These calculated values have been blurred a little, so none is exact.

With exchange and correlation described by approximate r2SCAN, the free energy of segregation to grain boundaries for a solid solution of silicon in titanium at a temperature of 400 K is about -0.32 eV.
For β-AlIn0.25Ga0.75O3/β-Ga2O3 on β-Ga2O3(010) (remark: this method failed a lab check: barrier for holes), the hole barrier from the first layer into the second at the approximate dielectric-dependent hybrid + SOC level of theory is -0.08 eV.
For the transition level below conduction band (0/-1) for Hf on Y's site next to N on O's site in cubic Y2O3 (Ia-3), the approximate HSE06 value is 0.12 eV.
Approximate r²SCAN+rVV10 with HSE06 band edges valence offset (film less substrate) for a film of Pm3̄m CsCl (110) on Fm3̄m NaF (100): about 2.16 eV.
System: migration of the Cu interstitial in zircon-type ZrSiO₄ (+1 charge state); functional: approximate HSE06; migration barrier (along [0 0 1]): 0.3 eV.
We consider GaSb/In0.1875Al0.4375Ga0.375Sb on GaSb(001), for which the approximate HSE06 + SOC hole barrier from the first layer into the second is about 0.39 eV.
Going by approximate r²SCAN (VASP, unrelaxed, k points: 2, spin orbit: False), the shift of the electron barrier for substitutional In on Si site 4 of plane 3, with 4 Si nearest neighbors, in sample 2 of an amorphous Ti₀.₃₃Si₀.₆₇ contact to Si should be about 0.49 eV.
Going by approximate HSE06 + SOC, the electron barrier from the first layer into the second for the InAs₀.₆₈₇₅P₀.₃₁₂₅/InAs heterojunction, pseudomorphic on AlSb(001) should be -0.3 eV.
For diffusion of the Zn_Ni-V_Ni complex in orthorhombic NiSi, the approximate r2SCAN upper bound on the migration barrier (in all three dimensions) is 2.5 eV.
The approximate r²SCAN+rVV10 with HSE06 band edges prediction for the conduction offset (film less substrate) of a film of P4/mbm KAlF₄ (001) on P4/mmm K₂PdCl₄ (001) is about 4.0 eV.
Entry for a Sb₂Te₃/MoSi₂N₄ van der Waals heterostructure (remark: this method failed a lab check: barrier for holes): approximate r²SCAN+rVV10 with HSE06 band edges hole barrier from the lower sheet into the upper = -0.52 eV.
Within approximate HSE06, the binding energy (positive if they attract) (between neutral defects) for a defect pair of Y on the Hf site and Ca on the Hf site (Y_Hf–Ca_Hf) in monoclinic HfO₂ (remark: the host may rearrange around Ca_Hf–Y_Hf(0); the host may rearrange around Ca_Hf(0)) comes to about 0.40 eV.
Question: For a tin–oxygen divacancy (V_Sn–V_O) in tetragonal rutile SnO₂ (remark: the host may rearrange around v_O–v_Sn(+1); v_O–v_Sn can rearrange into a lower defect), what is the transition level above valence band (+1/-1) in approximate PBE0? Answer: 2.4 eV.
When a defect pair of Cu on the Zn site and Cl on the O site (Cu_Zn–Cl_O) in wurtzite ZnO is treated with approximate HSE06, the transition level below conduction band (+1/0) is about 0.2 eV.
Approximate r2SCAN predicts the migration barrier (in all three dimensions) for diffusion of the Fe_Ga-V_Ga complex in zincblende GaSb (-3 charge state, unpaired electrons: 5) to be about 1.6 eV.
In the approximate HSE06 description of Ge on La's site next to interstitial H in hexagonal La2O3 (P-3m1) (remark: the host may rearrange around Ge_La–H_i(0)), the transition level below conduction band (+2/0) is 2.05 eV.
